Surrogate-model predictions for materials that may not exist

[ML-r²SCAN+rVV10] In2SiSe (space group I-42d), (110) surface: valence band maximum below the vacuum level = 5.15 eV